Machine-learning estimates, not calculations

Pm-3m YPd3(110) on Pm-3m SrZrO3(110) / surrogate r²SCAN+rVV10 (remark: this method failed a lab check: work of separation) / ideal work of separation (W_sep): 2.04 J m⁻²